At the ML-r2SCAN with HSE06 band edges level, the Zr3In/α-Ga2O3(11-20) metal-semiconductor junction (remark: this method failed a lab check) shows an electron injection barrier of 0.16 eV.
At the ML-r2SCAN with HSE06 band edges level, La5Si3 on GaN(000-1) (remark: this method failed a lab check) shows an electron injection barrier of 0.96 eV.